{"formula": "Ca4Al6O12Te", "sg": "I-43m", "xc": "ML-r2SCAN", "κL (avg., isotopically pure, 300 K, r2SCAN-BTE) [W/m-K]": 2.63}
{"formula": "Sc5BS4", "sg": "I4/m", "case": "neutral missing S atom, S-rich", "xc": "ML-r2SCAN", "E_f [eV]": 4.67}
{"formula": "CdS/InxAl1−xAs (x = 0.125) heterojunction, pseudomorphic on In0.25Ga0.75As(001)", "xc": "ML-HSE06 + SOC", "remark": "this method failed a lab check", "valence-band offset (first layer minus the second layer) [eV]": -1.05}
{"formula": "Y5Ga2Co11Si6", "sg": "Pmm2", "xc": "ML-r²SCAN+rVV10", "bulk modulus B0 [GPa]": 128}